- KNa9Li2Pu6S18 (P422), Ni on Li's site: ML-r2SCAN+rVV10 with HSE06 band edges (remark: further charges may be stable) (1+/0) level relative to the valence band maximum 1.04 eV
- orthorhombic CaLu$_{2}$O$_{4}$ (#62), Lu-on-Ca antisite defect (Lu$_{\mathrm{Ca}}$): ML-DD-RSH-CAM (remark: further charges may be stable) (1+/0) level relative to the valence band maximum 6.09 eV